Surrogate-model predictions

surrogate hybrid DFT (HSE06) run on rhombohedral LaAlO3 (R-3c), B on La's site next to F on O's site (remark: shallow levels aren't counted) finished: (+/−) level's depth below the conduction band minimum = 0.96 eV
ML-hybrid DFT (HSE06) run on alpha-quartz SiO2 (P3221), Ga on Si's site next to Sr on Si's site (remark: shallow levels aren't counted) finished: (+/0) level's depth below the conduction band minimum = 6.53 eV
surrogate hybrid DFT (HSE06) run on m-ZrO2, substitutional silicon impurity at the oxygen site complexed with hydrogen in an interstitial position (Si_O–H_i) (remark: shallow levels aren't counted) finished: (+/−) level's depth below the conduction band minimum = 2.07 eV